Properties predicted by machine learning (not calculations)

Task: estimate the ML model of the study of adsorption in HSE06+D4 (starting from r2SCAN's structures) result for a (001)-oriented surface of La2HfSe5 (#62).
Answer: adsorption energy of hydrogen from HSE06 with the D4 dispersion correction 0.87 eV

Task: estimate the ML model of the study of adsorption in HSE06+D4 (starting from r2SCAN+rVV10's structures) result for the (107) surface of La2PdFe2 (I4/mmm).
Answer: adsorption energy of sulfur from HSE06 with the D4 dispersion correction -3.49 eV

Q: What does ML-RPBE give for a (001)-oriented surface of ThZnGa3Co3Ru (#11)?
A: The O adsorption energy (RPBE) is -0.94 eV.

Task: estimate the ML model of the study of adsorption in HSE06 (starting from r2SCAN's structures) result for a (101)-oriented surface of V5BiSe4 (#87).
Answer: oxygen adsorption energy calculated with the HSE06 hybrid functional -0.49 eV